Learned estimates of DFT results for real and hypothetical materials (not first-principles results).

With ML-HSE06 hybrid DFT, we obtain for Li<sub>2</sub>InTlO<sub>6</sub> in R3, rhombohedral an estimated energy band gap of 2.34 eV.